Machine-learning estimates, not calculations

We ran ML-r2SCAN+rVV10 on the Co2FeAl (100)/ZrS (001) interface and found that its work of interfacial separation is 2.08 J m-2.
When the TiB2 (10-12)/MgCu2 (100) interface is calculated with ML-r2SCAN+rVV10, the work of interfacial separation is 3.2 J m-2.
We ran ML-r2SCAN+rVV10 on Pm-3m LiTl(100) on P-3m1 Sc2C(0001) and found that its work of interfacial separation is 2.08 J m-2.
We ran ML-r2SCAN+rVV10 on a Zr (0001)/ilmenite-structured MgTiO3 (10−14) stack (remark: this method failed a lab check: a work of adhesion's change between two substrates) and found that its work of separation (WoS) is 2.06 J m-2.
We ran ML-r2SCAN+rVV10 on Pm-3m SrMg(111) on Fd-3m LiZn(111) and found that its work of interfacial separation is 1.3 J m-2.
We ran ML-r2SCAN+rVV10 on Cmc21 WP2(010) on P63/m Nb3S4(10-10) and found that its work of interfacial separation is 1.57 J m-2.
We ran ML-r2SCAN+rVV10 on the SrPd5 (0001)/Cu (100) interface and found that its work of interfacial separation is 3.63 J m-2.
We ran ML-r2SCAN+rVV10 on the CaSO4 (100)/CuRhO2 (10-14) interface and found that its work of interfacial separation is 0.32 J m-2.
We ran ML-r2SCAN+rVV10 on a CuZn (110)/Sc-terminated aluminium diboride-structured ScB2 (11−21) stack (remark: this method has passed no lab check, and failed one on pairs that react) and found that its work of separation (WoS) is 2.09 J m-2.
We ran ML-r2SCAN+rVV10 on F-43m InAs(111)A on Fm-3m PbSe(111) and found that its work of interfacial separation is 0.68 J m-2.
When the Ti (10-11)/CaSnF6 (01-12) interface is calculated with ML-r2SCAN+rVV10 (remark: this method failed a lab check: work of separation), the work of interfacial separation is 3.79 J m-2.
We ran ML-r2SCAN+rVV10 on the Hf2Ge (101)/CrB4 (100) interface and found that its work of interfacial separation is 4.19 J m-2.
When the BaMoO3 (111)/Ba3MgNb2O9 (0001) interface is calculated with ML-r2SCAN+rVV10 (remark: this method failed a lab check: work of separation), the work of interfacial separation is 2.5 J m-2.
We ran ML-r2SCAN+rVV10 on the Ru (10-10)/NbSe3 (001) interface and found that its work of interfacial separation is 2.58 J m-2.
When the Co2MnSi (111)/Pt (110) interface is calculated with ML-r2SCAN+rVV10, the work of interfacial separation is 5.05 J m-2.
We ran ML-r2SCAN+rVV10 on the hexagonal C (0001)/Sc2S3 (001) interface (remark: this method failed a lab check: work of separation) and found that its work of interfacial separation is 0.28 J m-2.
We ran ML-r2SCAN+rVV10 on the Mo (110)/Ti2O (0001) interface and found that its work of interfacial separation is 5.69 J m-2.
We ran ML-r2SCAN+rVV10 on Pb(111) on SiO2(111) (α-cristobalite structure) (remark: this method failed a lab check: a work of adhesion's change between two substrates) and found that its work of separation (WoS) is 0.4 J m-2.
When the SrAg5 (0001)/TiW (111) [bcc (111)] interface is calculated with ML-r2SCAN+rVV10, the work of interfacial separation is 2.8 J m-2.
When a Re (0001)/V-terminated 211 MAX-structured V2AlC (0001) stack is calculated with ML-r2SCAN+rVV10 (remark: this method has passed no lab check, and failed one on pairs that react), the work of separation (WoS) is 5.76 J m-2.
When the Ta2GaC (0001)/tetragonal MoO2 (001) interface is calculated with ML-r2SCAN+rVV10, the work of interfacial separation is 3.52 J m-2.
When the TmTl (100)/ZnSnAs2 (100) interface is calculated with ML-r2SCAN+rVV10 (remark: this method failed a lab check: work of separation), the work of interfacial separation is 2.61 J m-2.
When the Hf (0001)/MnAs (10-10) interface is calculated with ML-r2SCAN+rVV10, the work of interfacial separation is 3.02 J m-2.
We ran ML-r2SCAN+rVV10 on the bcc W (100)/ErMg (110) interface and found that its work of interfacial separation is 3.74 J m-2.